# Properties predicted by machine learning for real and hypothetical materials (not calculations)

GaAs–Cd<sub>0.4375</sub>Mg<sub>0.5625</sub>S<sub>0.625</sub>Se<sub>0.375</sub> heterointerface, pseudomorphic on GaAs(110) by ML-HSE06 + SOC (remark: this method failed a lab check) → hole barrier from the first layer into the second 1.60 eV
CdSeTe (Te fraction 0.9375)–HgCdTe (Hg fraction 0.625) heterointerface, pseudomorphic on CdTe(001) by ML-HSE06 + SOC (remark: this method failed a lab check) → hole barrier from the first layer into the second -0.32 eV
ZnMgTe (Zn fraction 0.8125)–In<sub>0.8125</sub>Ga<sub>0.1875</sub>As<sub>0.4375</sub>P<sub>0.5625</sub> heterointerface, pseudomorphic on InP(001) by ML-HSE06 + SOC (remark: this method failed a lab check) → hole barrier from the first layer into the second 0.23 eV
In<sub>0.3125</sub>Al<sub>0.1875</sub>Ga<sub>0.5</sub>Sb–In<sub>0.5</sub>Ga<sub>0.5</sub>As<sub>0.8125</sub>P<sub>0.1875</sub> heterointerface, pseudomorphic on In<sub>0.75</sub>Al<sub>0.25</sub>As(001) by ML-HSE06 + SOC (remark: this method failed a lab check) → hole barrier from the first layer into the second 0.73 eV
Al0.3125Ga0.6875As0.4375P0.5625/AlAs on GaP0.875Sb0.125(001) by ML-HSE06 + SOC (remark: this method failed a lab check) → hole barrier from the first layer into the second 0.05 eV
AlGaP (Al fraction 0.6875)–InGaP (In fraction 0.3125) heterointerface, pseudomorphic on GaP(110) by ML-HSE06 + SOC (remark: this method failed a lab check) → hole barrier from the first layer into the second -0.60 eV
InGaAs (In fraction 0.75)–InGaP (In fraction 0.8125) heterointerface, pseudomorphic on In<sub>0.75</sub>Al<sub>0.25</sub>As(001) by ML-HSE06 + SOC (remark: this method failed a lab check) → hole barrier from the first layer into the second 0.28 eV
AlAsP (P fraction 0.0625)–InSb heterointerface, pseudomorphic on AlSb(001) by ML-HSE06 + SOC (remark: this method failed a lab check) → hole barrier from the first layer into the second -1.02 eV
In<sub>0.375</sub>Al<sub>0.1875</sub>Ga<sub>0.4375</sub>As–AlAsSb (Sb fraction 0.5625) heterointerface, pseudomorphic on InP(110) by ML-HSE06 + SOC (remark: this method failed a lab check) → hole barrier from the first layer into the second -0.13 eV
In<sub>0.25</sub>Ga<sub>0.75</sub>As<sub>0.6875</sub>Sb<sub>0.3125</sub>–Zn<sub>0.375</sub>Cd<sub>0.25</sub>Mg<sub>0.375</sub>Se heterointerface, pseudomorphic on In<sub>0.25</sub>Al<sub>0.75</sub>As(001) by ML-HSE06 + SOC (remark: this method failed a lab check) → hole barrier from the first layer into the second 1.61 eV
In0.8125Ga0.1875P/Al0.0625Ga0.9375As0.75Sb0.25 on InP(001) by ML-HSE06 + SOC (remark: this method failed a lab check) → hole barrier from the first layer into the second -0.65 eV
In0.5625Al0.4375As0.4375Sb0.5625/In0.25Al0.75As0.1875Sb0.8125 on GaSb(110) by ML-HSE06 + SOC (remark: this method failed a lab check) → hole barrier from the first layer into the second -0.03 eV